ML estimates (not calculations)

compound & space group & case & method & frequency below which phonons contribute 50% of κ$_L$ [1/cm] \\
\hline
NaGaSe$_2$ & R-3m, no. 166 & at 300 K & ML-r²SCAN & 66.8 \\
CdCaS$_2$ & R-3m, no. 166 & at 300 K & ML-r2SCAN+rVV10 & 64.9 \\
KSbOSe & Cc, no. 9 & at 300 K & ML-r2SCAN+rVV10 & 30.4 \\
LaY3Gd4O12 & Pm & at 300 K & ML-r²SCAN & 47.4 \\